Surrogate-model predictions

Task: estimate the ML-predicted HSE06 result for the Cl_i-N_i complex in hexagonal La2O3.
Answer: binding energy when E_F lies at mid-gap 0.84 eV

Q: What does estimated HSE06 give for Sb at a Si site next to interstitial K in SiGe, ordered as zinc blende (the real alloy is random) (remark: shallow levels aren't counted)?
A: The E(+2/0) − E_VBM is 0.94 eV.

Task: estimate the surrogate HSE06 result for the Ga_As-Mo_In complex in CuAu-type InGaAs2 (an ordered alloy).
Answer: binding energy (positive if they attract) (Ga_As(-1) + Mo_In(+1) → Ga_As–Mo_In(0)) 0.98 eV

Task: estimate the surrogate HSE06 result for one Be atom in an interstitial position with Ca substituting for W as its nearest neighbour in 2H-WSe2 (P63/mmc).
Answer: binding energy evaluated at mid-gap 2.12 eV

Q: What does ML-HSE06 give for a pair made of gallium-site germanium and vanadium at an interstitial site in β-gallia?
A: The binding energy (positive if they attract) (Fermi level at the conduction band's bottom) is 0.07 eV.

Task: estimate the ML-predicted HSE06 result for substitutional P on the O sublattice paired with an extra, interstitial O atom in α-quartz SiO2 (P3221) (remark: shallow levels aren't counted).
Answer: transition level above valence band (+2/+1) 1.05 eV

Q: What does ML-estimated HSE06 give for Y-site W with an adjacent Y vacancy in charge state -2 in bixbyite Y2O3?
A: The energy barrier for diffusion (excluding formation) is 3.26 eV.

Q: What does estimated HSE06 give for As on Zr's site next to a vacancy of Zr in m-ZrO2?
A: The binding energy associated with As_Zr(-1) + v_Zr(-4) → As_Zr–v_Zr(-5) is -0.03 eV.

Q: What does ML-predicted r2SCAN give for S_O–V_O pair with charge 0 in Sc2O3 (Ia-3) (bixbyite)?
A: The rate-limiting migration barrier is 3.02 eV.

Q: What does ML-predicted HSE06 give for a nearest-neighbor pair of a Ga_O substitution and B on the Si site in Si2N2O (Cmc21)?
A: The complex binding energy, B_Si(-1) + Ga_O(0) → B_Si–Ga_O(-1) is 0.99 eV.

Q: What does ML-HSE06 give for Ba occupying one Al site with substitutional W on the Al site as its nearest neighbour in zinc-blende AlAs (remark: shallow levels aren't counted)?
A: The +2/+1 thermodynamic level (from VBM) is 0.63 eV.

Q: What does estimated HSE06 give for the nearest-neighbour pair of F substituting for O and C occupying one O site in rhombohedral perovskite LaAlO3?
A: The binding energy (positive if they attract) (C_O(+4) + F_O(+1) → C_O–F_O(+5)) is -0.42 eV.